Ba2Cd6Sn3O18 [P63/m]; ML-DFT (r2SCAN); index of refraction (n) 2.11
Ac3LaSc3BiO12 [R3c, no. 161]; ML-HSE06, of the electrons alone, at long wavelengths; index of refraction (n) 2.14
TiV2O7 [Pa-3, no. 205]; ML-hybrid DFT (HSE06); index of refraction (n) 2.09
BiV(P2O7)2 [P1, no. 1]; ML-hybrid DFT (HSE06); index of refraction (n) 1.89